Estimates for ideal, clean interfaces

compound; theory; remark; result
Co₂MnAl(100) [Fm3̄m]/MoS₂(0001) [R3m] interface; ML-predicted r2SCAN+rVV10; this method failed a lab check: work of separation; work of separation per unit area 1.54 J m⁻²
film of Ti(0001) on PdSi(011); ML-predicted r2SCAN+rVV10; this method has passed no lab check, and failed one on pairs that react; interface separation energy 3.96 J m⁻²
LaPt₂(110) [Fd3̄m]/GdScO₃(001) [Pnma] interface; ML-predicted r2SCAN+rVV10; this method failed a lab check: work of separation; work of separation per unit area 1.92 J m⁻²
Ir(001) on VN(001) (rock salt structure); ML-predicted r2SCAN+rVV10; this method has passed no lab check, and failed one on pairs that react; interface separation energy 3.21 J m⁻²